## film of Mg(0001) on LaOS(110)
ML-r2SCAN+rVV10 results
remark: this method failed a lab check
separation work: 1.02 J m⁻²

## AlGaAs (81.25% Al)/In₀.₀₆₂₅Al₀.₃₁₂₅Ga₀.₆₂₅As, coherently strained to (110)-oriented GaAs
ML-HSE06+SOC results
remark: this method failed a lab check
conduction-band edge of In₀.₀₆₂₅Al₀.₃₁₂₅Ga₀.₆₂₅As above that of Al₀.₈₁₂₅Ga₀.₁₈₇₅As: 0.01 eV

## Na₃In₂CrO₆ (space group C2/m, #12)
ML-hybrid DFT (HSE06) results
predicted energy gap: 3.75 eV

## film of Pd₂Ge(10-10) on hexagonal MoTe₂(0001)
ML-r2SCAN+rVV10 results
remark: this method failed a lab check
separation work: 0.94 J m⁻²